formula, functional, remark, Schottky barrier to the conduction band [eV]
Ge(111)–TiH2 interface, ML-r2SCAN with HSE06 band edges, this method failed a lab check, 0.53
β-Ga2O3(010)–Ti5Ge3 interface, ML-r2SCAN with HSE06 band edges, this method failed a lab check, 0.17
3C-SiC(001)–ZrGa interface, ML-r2SCAN with HSE06 band edges, this method failed a lab check, 0.50
4H-SiC(0001)–TiAl interface, ML-r2SCAN with HSE06 band edges, this method failed a lab check, 0.93